ML estimates for known or invented materials (not simulated directly)

Calculations on Im-3m Ta(100) on Fm-3m LiBr(100) with ML-r2SCAN+rVV10 (remark: this method failed a lab check) yield a W<sub>sep</sub> of 0.6 J m⁻².